Estimates, from a fitted model

For each compound: ML-estimated average atomic volume [Å³ per atom]; ML-estimated Debye temperature [kelvins]; ML-estimated formation enthalpy [eV/atom]
LuCoSi2 15.47 369 -0.70
SrMo$_4$As$_2$O$_{16}$ 14.44 312 -2.0
TmCdIr 20.2 207 -0.61
Cs$_4$ZrF$_8$ 22.8 188 -3.5
CaVZn2O7 13.01 387 -2.2
C7K7Cl2CuBrS 23.8 230 -0.76
Br2O4 16.92 200 0.04
Rb$_2$AgFeI$_6$ 38.2 115 -0.9
KSr$_9$Si$_3$I$_7$ 38.1 186 -1.4
CsAlW$_3$O$_8$ 12.97 394 -2.3
MnH8C2Mo2N2O4 10.26 341 -0.8
Sr2Ta2O6F 13.67 393 -3.3
BaGdS$_3$ 26.6 250 -2.2
In$_{1.85}$B$_{0.15}$O$_3$ 12.56 412 -1.9
Li3FeMo2(AsO7)2 12.29 399 -1.9
Zn$_4$Nb$_2$S$_9$ 21.7 275 -1.0
Zn$_3$P$_4$ 18.01 391 -0.32
Ca$_{0.8}$Sr$_{0.2}$Bi$_2$Sn$_2$ 30.5 163 -0.41
C$_{16}$K$_{10}$Cu$_3$N$_7$S$_3$ 20.1 234 -0.20
I213 Ca3Co2Br2O5 15.86 308 -2.3
GdNiP 17.35 330 -1.3
CaLaAlSiO$_6$ 11.35 609 -3.6
Cmcm Cs$_3$Co$_6$F$_{19}$ 15.17 280 -2.4
Si$_2$Ni$_3$H$_{12}$S$_3$O$_{19}$ 9.11 525 -1.5